Machine-learning estimates, not calculations

{"compound": "Fm-3m Th(100) on I-42m V3S(101)", "method": "estimated r2SCAN+rVV10", "separation work [J m⁻²]": 2.97}
{"compound": "Er(10-10) grown on HfSi(110)", "method": "estimated r2SCAN+rVV10", "separation work [J m⁻²]": 2.75}